Machine-learning estimates, not calculations

- A15 W(110)/Mo5Ge3(100): ML-estimated r²SCAN+rVV10 interface separation energy 3.92 J/m^2